Machine-learning estimates, not calculations

wurtzite GaN (space group P6_3mc), As(i) diffusion, net charge +5
functional: ML-predicted r²SCAN
migration barrier: 2 eV